In0.375Al0.0625Ga0.5625P/Al0.625Ga0.375As0.5625P0.4375 on Al0.125Ga0.875P(001) | ML-HSE06+SOC (remark: this method failed a lab check) | valence band offset of In0.375Al0.0625Ga0.5625P with respect to Al0.625Ga0.375As0.5625P0.4375: 0.06 eV
Sr3In2O6 (I4/mmm), V on In's site | ML-HSE06 (remark: further charges may be stable) | (+1/0) defect level above the top of the valence band: 1.92 eV
Rb6Er4Br9Cl9 (P21/c) | ML-HSE06 | high-frequency dielectric constant: 2.77
TiGa3–Si (111) interface | ML-r2SCAN with HSE06 band edges (remark: this method failed a lab check) | E_c − E_F at the interface: 0.45 eV